A fitted model's guesses

According to ML-r2SCAN+rVV10, the (10-1) surface of GdZrO3F [P-1] has a γ$_{surf}$ of 1.08 J/m2.
According to ML-HSE06, C on the O site in BaAgP$_3$O$_9$ [P2$_1$2$_1$2$_1$, no. 19] (remark: further charges may be stable) has an E(0/-) - E$_{VBM}$ of 1.64 eV.
According to ML-r2SCAN+rVV10, defect chalcopyrite HgAl$_2$Te$_4$ (remark: without LO-TO splitting) has a highest-frequency Γ mode without LO–TO splitting of 330 cm⁻¹.
At the ML-r2SCAN+rVV10 level, Bi(01$\bar{1}$2)/1L BiOBr shows an unrelaxed W$_{sep}$ of 0.25 J/m2.
At the ML-r2SCAN level, Ir3Zn on amorphous HfO2 (remark: a learned potential made the glass; this method failed a lab check) shows a metal gate effective work function of 4.44 eV.
At the ML-r2SCAN+rVV10 level, TiS$_2$/1L SnS$_2$ shows an unrelaxed W$_{sep}$ of 0.23 J/m2.
At the ML-r2SCAN level, the TiZn$_3$–Si(100) interface, with segregated Li shows an interfacial energy γ of 0.59 J/m2.
At the ML-r2SCAN+rVV10 level, the (001) surface of C18H20N6O10 [C2] (from the bulk band edges) shows a VBM depth below vacuum of 5.75 eV.